According to ML-r2SCAN with hybrid band edges, an amorphous Zn0.6Ti0.4O1.02N0.25/InAlAs2 stack (remark: a learned potential made the glass; this method failed a lab check) has a CBO (barrier for electrons) of 0.70 eV. At the ML-HSE06 + spin-orbit coupling level, the junction between In0.5Ga0.5P and In0.375Al0.5Ga0.125As0.25P0.75 on a (001) Si substrate (remark: this method failed a lab check) shows a band offset CBM(In0.375Al0.5Ga0.125As0.25P0.75) − CBM(In0.5Ga0.5P) of -0.07 eV.